Estimated by a model fitted to DFT

I4/mmm In(101) on Fd-3m Pd13Te3(111) | ML-r2SCAN+rVV10 | work of separation 3 J/m^2
F-43m BAs(111)B on F-43m ZnTe(110) | ML-r2SCAN+rVV10 | work of separation 0.6 J/m^2
Immm V3B4(110) on R-3m CuCrO2(1-102) | ML-r2SCAN+rVV10 (remark: this method failed a lab check: work of separation) | work of separation 2.2 J/m^2
TaB2 (10-11)/TbZn (110) interface | ML-r2SCAN+rVV10 | work of separation 2.9 J/m^2
I4/mcm W2B(001) on P4/nmm BiOBr(001) | ML-r2SCAN+rVV10 (remark: this method failed a lab check: work of separation) | work of separation 0.8 J/m^2
fcc Co (110)/AgAlTe2 (110) interface | ML-r2SCAN+rVV10 (remark: this method failed a lab check: work of separation) | work of separation 2 J/m^2
Cu3Au (100)/ScPd3 (100) interface | ML-r2SCAN+rVV10 | work of separation 3.3 J/m^2
bcc W (110)/CdUO4 (010) interface | ML-r2SCAN+rVV10 (remark: this method failed a lab check: work of separation) | work of separation 2.1 J/m^2
TiAl (101)–VC (110) interface | ML-r2SCAN+rVV10 (remark: this method has passed no lab check, and failed one on pairs that react) | work of separation 4.8 J/m^2
TiB2 (10-11)/NbPd3 (112) interface | ML-r2SCAN+rVV10 | work of separation 3.6 J/m^2
Ti8Se3 (001)/Cu2GeSe3 (010) interface | ML-r2SCAN+rVV10 (remark: this method failed a lab check: work of separation) | work of separation 2.4 J/m^2
Pm-3m LaMg(111) on P-3m1 Ba5Ta4O15(0001) | ML-r2SCAN+rVV10 (remark: this method failed a lab check: work of separation) | work of separation 2 J/m^2
YSb (100)/MnGa (001) interface | ML-r2SCAN+rVV10 | work of separation 2 J/m^2
Pmmn RuB2(110) on P-3m1 Ni2In3(10-10) | ML-r2SCAN+rVV10 | work of separation 2.8 J/m^2
I4/mcm CoSn2(100) on P2/c MgWO4(010) | ML-r2SCAN+rVV10 (remark: this method failed a lab check: work of separation) | work of separation 0.3 J/m^2
Nb3Se4 (10-10)/PbSe (110) interface | ML-r2SCAN+rVV10 (remark: this method failed a lab check: work of separation) | work of separation 0.9 J/m^2